Estimates, from a fitted model

# ML-estimated compression modulus [GPa]; ML-estimated shear modulus [GPa]; ML-estimated highest optical phonon frequency [cm-1]; ML-estimated enthalpy of formation [eV/atom]
trigonal Na2H6PtS6 [P-3] = 19.4 9.5 2029 -0.49
OSb2Sr4 = 45.8 28.7 291 -1.72
Ta2Co4Sn3O15 = 172 76 810 -2.06
KTi3BO8 = 125 59 1229 -3.06
Ge0.8P0.2 = 56 37.8 363 -0.01
NdOs4O12 = 165 77 822 -1.49
Ga2Fe3Si3O12 [Ia-3d] = 175 82 993 -2.43
V3SbN2 = 170 83 558 -0.79
YSc4P12 = 86 57 448 -0.96
CeHgAs = 67 34.4 179 -0.96
MnSe6 = 18.5 11.7 270 -0.20
Ti2SmSe = 88 42.7 257 -0.98
tetragonal Ba0.8Cd0.2ZnAsF [P4/nmm] = 58 32.1 284 -1.88
Be4Ge2O7(OH)2 = 78 60 2134 -2.35
Mn2.43Fe0.3525Zn0.1175Ca0.12Al1.98Si3O12 = 179 96 1011 -2.94
Tb3PbRu = 68 30.8 193 -0.59
KSrF3 = 43.7 22.8 340 -3.69
tetragonal NaNiAs [P4/nmm] = 49.3 22.6 267 -0.42
Zn2GeS4 = 53 26.6 401 -0.79
NiCuS2 = 90 27.5 370 -0.40
Be0.2Zn0.8Te = 54 26.4 439 -0.56
Gd2Ti2Bi3Cl3O10 = 79 40.3 697 -2.55
Li2Te2O7 = 100 67 821 -1.52
PZnGe = 69 46.2 357 -0.23
Zr0.66W0.34C = 268 193 660 -0.77
SmNaSe2 [R-3m] = 39.1 24.6 179 -1.91
Fe1.05Te0.97S0.03 = 34.1 20.0 265 -0.15
Cd2Ge = 59 25.9 144 0.01
rhombohedral Sn(Mo3Al4)2 [R-3] = 155 90 423 -0.27
ScNiO3 = 196 78 620 -2.48
NaGe2RuO6 = 94 44.9 880 -1.75
V6O5 = 185 95 544 -2.12